Neural-network predictions for known or invented materials.

When BaCu4Ge6 (I-42m) is calculated with ML-r²SCAN, the resistivity times mean free path is 25.6 ×10⁻¹⁶ Ω m².

When intermetallic Y$_5$ZrAu$_6$ (Immm) is calculated with ML-r²SCAN, the least unscreened plasma energy over polarisations is 3.53 eV.